Properties predicted by machine learning for real and hypothetical materials (not first-principles results).

- BaTm<sub>2</sub>Te<sub>4</sub> (014) in Pnma, from the bulk band edges: ML-HSE (remark: 4f levels left out) ionization potential 5.14 eV
- Mg<sub>3</sub>V<sub>2</sub>Cu<sub>3</sub>O<sub>11</sub> in C2/c: ML-r²SCAN, quasi-harmonic to first order mean linear thermal expansion at 300 K by r2SCAN 8.5 10⁻⁶/K
- ScGa/AlSb(110): ML-r²SCAN with HSE06 band edges (remark: this method failed a lab check) electron barrier 0.74 eV
- RbK5F6 in C2/m, Hf on Rb's site: ML-r²SCAN with HSE06 band edges (remark: further charges may be stable) transition level above valence band (+1/0) 6.97 eV
- P4/mmm TiAl(101)/Cmc2<sub>1</sub> ZrGeTe<sub>4</sub>(010) interface: ML-r²SCAN+rVV10 (remark: this method failed a lab check) work of separation 1.22 J/m²
- Tl2SrTe2 in P-3m1, Te on Tl's site: ML-DD-RSH-CAM (remark: further charges may be stable) transition level above valence band (0/-1) 0.34 eV
- CoPtIrO<sub>6</sub> in P-31c, neutral vacant Ir site (VIr), Ir-rich conditions: ML-r²SCAN+U defect formation energy 5.60 eV
- Ca<sub>5</sub>Mg<sub>10</sub>Bi<sub>3</sub>Pd<sub>6</sub> in Amm2: ML-r²SCAN energy of formation -0.61 eV per atom
- AlSb<sub>0.8125</sub>As<sub>0.1875</sub>/In<sub>0.5625</sub>Ga<sub>0.4375</sub>As<sub>0.0625</sub>P<sub>0.9375</sub> interface, strained to InAs (001): ML-HSE06+SOC (remark: this method failed a lab check) electron barrier from the first layer into the second -0.82 eV
- C3H12Ga2N2Se7 in P21: ML-r²SCAN+rVV10 shear modulus 7.8 GPa
- ScTi<sub>2</sub>C<sub>3</sub> in P-3m1: ML-r²SCAN shear modulus 151 GPa
- C<sub>13</sub>H<sub>13</sub>F<sub>3</sub>O<sub>3</sub>S in Cc: ML-HSE estimated band gap 4.95 eV